crystal	symmetry	system	functional	remark	result
Cu6V2SeS7	R3m	N on Cu's site, in the growth that favours it most	ML-r2SCAN+rVV10 with HSE06 band edges	further charges may be stable	formation energy (E_F = E_g/2) 2.86 eV
AgGaTe2	P2_1/c	(100)-oriented surface	ML-r²SCAN	-	surface energy per unit area 0.14 J m⁻²
AgSb3O4F2	Amm2	-	ML-r²SCAN	-	predicted bandgap energy 2.05 eV
LaAgO2	P3m1	-	ML-r2SCAN, quasi-harmonic to first order	-	average linear CTE at 300 K (r2SCAN) 4.5 ppm/°C